Output of a DFT surrogate for known or invented materials:

Formula & Space group & Case & Theory & Remark & Result \\
\hline
Hf$_2$Mg$_6$Ti$_2$WO$_{17}$ & P2$_1$ & - & ML-r2SCAN & - & B$_0$ 166 GPa \\
K$_3$NiH$_5$ & I4/mcm & (100) surface plane & ML-r2SCAN & - & γ$_{surf}$ 0.28 J m⁻² \\
Pm3Pd20As6 & Fm-3m & - & ML-r2SCAN & - & unscreened plasma frequency 2.73 eV \\
a-Ge$_{0.84}$As$_{0.16}$ & - & - & ML-r2SCAN+rVV10 & a learned potential made the glass & mass per unit volume 5.28 g/cc \\
a-Al$_{0.71}$La$_{0.2}$Si$_{0.09}$O$_{1.55}$ & - & - & ML-r2SCAN & a learned potential made the glass & formation energy -3.25 eV atom⁻¹ \\
Ga$_{0.75}$Al$_{0.25}$P/AlP, (001) orientation, at the in-plane lattice constant of GaAs & - & - & ML-HSE06 with spin–orbit coupling & this method failed a lab check & valence band discontinuity ΔE$_v$ (positive if higher in the first layer) 0.46 eV \\
Cu$_{14}$Si$_3$AgAu$_5$ & Imm2 & (001) surface plane & ML-r2SCAN & - & E$_{ads}$(N) from r2SCAN 1.29 eV \\
NdV$_{10}$Cr$_2$AgO$_{32}$ & I-4 & - & ML-r2SCAN & - & m$_h$ 17.2 m0 \\